ML-r2SCAN+rVV10 with HSE06 band edges predicts that Au(111) on Mg-ended KMgF3(001) (cubic perovskite structure) has a Schottky barrier Φn of 5.5 eV.